## interface of LaAl0.5Sc0.5O3 with KTaO3 on a (001) KNbO3 substrate
an ML model of a dielectric-dependent hybrid + SOC results
remark: this method failed a lab check
CBO (second layer − the first layer): -2.6 eV

## amorphous Sn68Al17W11Te4 oxide
ML-r2SCAN+rVV10 results
remark: a learned potential made the glass
dens.: 6.2 g cm⁻³

## P42/n Zr3Si(100) on F-43m ErNiSb(100)
ML-r2SCAN+rVV10 results
remark: this method failed a lab check
W_sep: 2.8 J m⁻²

## double-layer SiH
ML-r2SCAN+rVV10 results
remark: this method failed a lab check
work of separation W_sep: 0.16 J m⁻²

## Rh(001) on TaC(001) (rock salt structure)
ML-r2SCAN+rVV10 results
remark: this method failed a lab check
W_sep: 4.1 J m⁻²

## P42/nmc HfO2(001) on I4/mmm Ba2ZrS4(001)
ML-r2SCAN+rVV10 results
remark: this method failed a lab check
W_sep: 0.9 J m⁻²

## amorphous Si44Sr28Sc28 oxide
an ML model of a learned potential results
dens.: 3.4 g cm⁻³

## amorphous Fe69B25Mo6
ML-r2SCAN meta-GGA results
remark: a learned potential made the glass; the modulus is about 15% above a fully relaxed glass's
Young modulus: 189 GPa